To the reader: each result here is what a machine-learned model estimates the named functional would give, not a calculation or measurement. Some random noise has been added.

Q: What is the ML-estimated DFT-r2SCAN work of separation for the Al(111)/molybdenum disilicide-type MoSi2(101) stack with 1.1e15 titanium atoms per square centimetre between the layers (remark: not checked against measurements)? A: 3.3 J/m².
Our ML-estimated DFT-HSE06 estimate of the interstitial trapping energy for interstitial tungsten bound to the dopant-decorated vacancy P2V in diamond-cubic Ge (Fd-3m) (remark: all defects neutral) is 3.6 eV.
[ML-estimated DFT-r2SCAN] The energy of segregation (dopant at the optimal interface site minus dopant in the semiconductor) for an interstitial palladium atom at the interface that Si(110) forms with VGe2 (remark: an idealized interface) is -2.22 eV.
For an yttrium–gold defect pair (Y_Sc–Au_i) in cubic scandium oxide (Ia-3, No. 206), the binding energy (positive if they attract) (between neutral defects) at the ML-estimated DFT-HSE06 level of theory is 0.48 eV.
The value we adopt for the ML-estimated DFT-r2SCAN work of separation after relaxation of Cr(110)/wurtzite-type ZnO(10-10) with 0.19 ML of chlorine between film and substrate (remark: not checked against measurements) is 0.4 J/m².
The predicted interfacial segregation energy for beryllium substituting for Si at the interface between Y and Si(111) (remark: an idealized interface), using ML-estimated DFT-r2SCAN, is about -1.95 eV.
If you need the relaxed work of separation (impurity left on the energetically preferred surface) for Si-ended 312 MAX-type Ti3SiC2(0001) covered first with chlorine impurities at 4.1e14 cm⁻² and then with Sn(100) (remark: not checked against measurements), ML-estimated DFT-r2SCAN gives 0.1 J/m².
ML-estimated DFT-r2SCAN predicts the dopant segregation energy (positive if the dopant prefers the semiconductor interior to every interface site) for the sulfur-on-Si substitution sitting between the ZrRh3 film and the Si(001) surface (remark: an idealized interface) to be about -2.70 eV.
For interstitial C next to interstitial Mo in ZrSiO4 (I41/amd), ML-estimated DFT-HSE06 gives the binding energy E_b for neutral defects (positive = bound) as about 5.3 eV.
System: the Fe(110)/rock salt-type NaCl(110) boundary decorated with 0.75 ML of chromium (remark: not checked against measurements); functional: ML-estimated DFT-r2SCAN; relaxed separation work (lower of the values for leaving the impurity on the film or on the substrate): about 0.5 J/m².
With the ML-estimated DFT-HSE06 functional, the binding energy (positive if they attract) (between neutral defects) for a vacancy of N next to Ba on Ga's site in wurtzite GaN (P63mc) works out to about 4.87 eV.
As for one zirconium atom in an interstitial position at the interface between Sb and Si(001) (remark: an idealized interface), the best-site segregation energy (interface minus semiconductor interior) with ML-estimated DFT-r2SCAN comes out at -1.4 eV.
Entry for Ru-ended caesium chloride-type RuSi(111) coated with Au(001), with 3.4 atoms of oxygen per square nanometre at the boundary (remark: not checked against measurements): ML-estimated DFT-r2SCAN work of separation = 1.5 J/m².
The ML-estimated r2SCAN+rVV10 value of the separation energy per unit area (after relaxation, impurity kept on the side that minimizes the energy) for an overlayer of W(110) on TaN-ended TaN(10-11) (tungsten carbide type) with 1/3 ML of hydrogen at the buried interface (remark: this method has passed no lab check, and failed one on pairs that react) is 4.0 J/m².
Based on ML-estimated r2SCAN+rVV10, the separation energy per unit area (after relaxation, impurity kept on the side that minimizes the energy) for TiO2(110) (rutile type) coated with Cu(111), with nitrogen at a dose of 9.1e14 cm^-2 at the boundary (remark: this method failed a lab check: a work of adhesion's change between two substrates) is estimated at about 0.4 J/m².
